Estimates, from a fitted model

# ML-estimated ionization energy [eV]
Ba3Te2Si2 | 3.65
Cs3Au2I9 | 6.17
H8AuTb2O2N4Cl | 6.74
Ca4LiC3I3N6 | 6.09
Ca3AlCBr2N | 4.07
calcium hafnium sulfide (CaHfS3) | 6.68
CdN2Pb [P63mc] | 5.48
PbCuSeF [P4/nmm] | 5.12
YMg3P3 | 4.88
TlO | 5.90
GaAsS3 | 6.51
GeH6CBr3N | 6.24
NiTe3P | 5.19
Mn2Hg3Se3S2 | 5.69
GeH5CI3As2 [Amm2] | 5.39
Rb2PdS15 | 5.49